Estimates, from a fitted model

Table. ML-estimated Debye temperature [K].
Mo$_{5}$Si$_{0.7}$B$_{2.3}$, 526
SrNi$_{2}$Sb$_{2}$, 233
NdTlCu$_{4}$, 263
RbCo$_{2}$As$_{2}$, 251
tetragonal AlSi$_{3}$Au (I4mm), 373
Mn$_{3}$Si$_{2}$O$_{6}$, 524
TePS, 161
orthorhombic TaAlRu (Ima2), 351
FeRh$_{2}$, 413
Co6Ni6N, 428
Ir$_{3}$Bi$_{2}$, 189
Fe$_{3.3}$Ir$_{0.04}$Ge$_{0.96}$, 381
NdPFe, 344
YAlRe, 282
Cr$_{2}$Zr$_{3}$, 274
In$_{2}$BiAu, 130